Estimates for ideal, clean interfaces

| Crystal | Theory | Remark | Work of separation W<sub>sep</sub> [J/m^2] |
|---|---|---|---|
| cubic NdB<sub>6</sub> (111) covered by hexagonal Hf (0001) | surrogate r2SCAN+rVV10 | - | 3.18 |
| cubic LaMg<sub>2</sub> (110) covered by pyrite-type PdAs<sub>2</sub> (110) | surrogate r2SCAN+rVV10 | - | 2.98 |
| C15 LuIr<sub>2</sub> (110) covered by hexagonal HfB<sub>2</sub> (10-11) | surrogate r2SCAN+rVV10 | - | 4.47 |
| cubic TiN (100) covered by rock-salt NdTe (100) | surrogate r2SCAN+rVV10 | - | 0.83 |
| P63/m Nb3Se4(10-10) on I41md NbAs(101) | surrogate r2SCAN+rVV10 | - | 1.41 |
| cubic FeNi<sub>3</sub> (100) covered by fcc Co (100) | surrogate r2SCAN+rVV10 | - | 6.43 |
| P63/m Nb3S4(11-20) on P-421m BaS3(101) | surrogate r2SCAN+rVV10 | this method failed a lab check: work of separation | 0.48 |
| LiCoO2(10-14) (R-3m) on a MgAl2O4(110) (Fd-3m) substrate | surrogate r2SCAN+rVV10 | - | 1.28 |
| zircon-type YVO<sub>4</sub> (100) covered by rhombohedral RbSmO<sub>2</sub> (0001) | surrogate r2SCAN+rVV10 | - | 0.52 |
| hexagonal WC (10-10) covered by B2 VTc (110) | surrogate r2SCAN+rVV10 | - | 5.92 |
| Fm-3m HgPo(110) on R-3m CdCN2(01-12) | surrogate r2SCAN+rVV10 | this method failed a lab check: work of separation | 0.49 |
| Au (111) coating on Ta<sub>2</sub>O<sub>5</sub> (110) | surrogate r2SCAN+rVV10 | this method failed a lab check: a work of adhesion's change between two substrates | 0.73 |
| fluorite CaF<sub>2</sub> (111) covered by hcp Os (0001) | surrogate r2SCAN+rVV10 | this method failed a lab check: work of separation | 0.57 |
| L12 ScRh<sub>3</sub> (111) covered by rock-salt PaAs (100) | surrogate r2SCAN+rVV10 | - | 3.63 |
| trigonal SrSb<sub>2</sub>O<sub>6</sub> (10-12) covered by cubic Ir (100) | surrogate r2SCAN+rVV10 | this method failed a lab check: work of separation | 1.85 |
| Fm-3m LaSe(100) on C2/m Ga2O3(100) | surrogate r2SCAN+rVV10 | this method failed a lab check: work of separation | 0.88 |
| α2-Ti<sub>3</sub>Al (10-10) covered by tetragonal NbPd<sub>3</sub> (101) | surrogate r2SCAN+rVV10 | - | 5.02 |
| C2 Ni5Ge3(100) on Fm-3m PtIn2(110) | surrogate r2SCAN+rVV10 | - | 2.49 |
| B2 TiTc (110) covered by cubic Nb<sub>3</sub>Ge (110) | surrogate r2SCAN+rVV10 | - | 4.87 |
| cubic TiIr<sub>3</sub> (111) covered by rhombohedral Zr<sub>3</sub>O (0001) | surrogate r2SCAN+rVV10 | - | 5.44 |
| Cmcm CaTi2O4(001) on Pm-3m PdCu3(110) | surrogate r2SCAN+rVV10 | - | 1.72 |
| hexagonal NbAu<sub>2</sub> (10-10) covered by Chevrel-phase Mo<sub>3</sub>Te<sub>4</sub> (10-11) | surrogate r2SCAN+rVV10 | - | 2.17 |
| AlB2-type YbSi<sub>2</sub> (11-20) covered by tetragonal MoO<sub>2</sub> (100) | surrogate r2SCAN+rVV10 | - | 1.22 |
| P63/mmc Hf(0001) on Pnma YScO3(001) | surrogate r2SCAN+rVV10 | this method failed a lab check: work of separation | 2.49 |